A fitted model's guesses for known or invented materials.

crystal & symmetry & case & theory & remark & result \\
\hline
InAs/Zn0.875Cd0.125S0.5Se0.3125Te0.1875 on Ge0.875Sn0.125(110) & - & - & ML-HSE06 + spin-orbit coupling & this method failed a lab check & CBO (Zn0.875Cd0.125S0.5Se0.3125Te0.1875 − InAs) 0.6 eV \\
NdYSc2O6 & Pmc21 & - & ML-DFT (r2SCAN) & - & r2SCAN high-frequency relative permittivity 4.4 \\
Al3Ru on top of a-HfO2 & - & - & ML-DFT (r2SCAN) & a learned potential made the glass; this method failed a lab check & Φm,eff 3.5 eV \\
hexagonal Ru (0001)/cubic perovskite RbCaF3 (100) stack & - & - & ML-r2SCAN+rVV10 & this method failed a lab check & work of separation per unit area 0.6 J/m^2 \\
BaB2S6 & Cmce & neutral Ba vacancy, at the Ba-rich extreme & ML-DFT (r2SCAN) & - & ΔEf 7.6 eV \\
ZrNb2AlB2 & Cmcm & - & ML-DFT (r2SCAN) & - & shear elastic modulus 140 GPa \\
AuTcS2 & R-3m & (01-15) surface, from the bulk band edges & ML-DFT (r2SCAN) & - & ionization potential 5.3 eV \\
InAlAs (In content 87.5%)/InAsP (P content 81.25%) interface (substrate: Al0.9375Ga0.0625Sb(001)) & - & - & ML-HSE06 + spin-orbit coupling & this method failed a lab check & CBO (InAs0.1875P0.8125 − In0.875Al0.125As) 0.2 eV \\
Sc2In6Ag3Sn10Bi6Au21 & Cmmm & - & ML-DFT (r2SCAN) & - & room-temperature resistivity 33 micro-ohm cm \\
amorphous Zr15Al7Si6N72 & - & - & ML-DFT (r2SCAN) & a learned potential made the glass & per-atom formation energy -1.1 eV per atom \\
CaGa2O4 & Imma & - & ML-DFT (r2SCAN) & - & mh 2.3 m₀ \\
PrPdSb2 & P4/nmm & - & ML-r2SCAN+rVV10 & - & heat of formation -0.9 eV per atom \\
Ca3CuSn3 & C2/m & - & ML-DFT (r2SCAN) & - & bulk modulus K 48 GPa \\
cubic ThN (100) on wolframite-type InNbO4 (110) & - & - & ML-r2SCAN+rVV10 with HSE06 band edges & this method failed a lab check & n-type Schottky barrier height 0.6 eV \\
InP/GaAsP (P content 18.75%) interface (substrate: Si0.75Ge0.25(001)) & - & - & ML-HSE06 + spin-orbit coupling & this method failed a lab check & VBO (InP − GaAs0.8125P0.1875) -0.2 eV \\
(10-1) GeBiGaS4 surface & P21 & from the bulk band edges & ML-r2SCAN+rVV10 & - & ionization potential 5.9 eV \\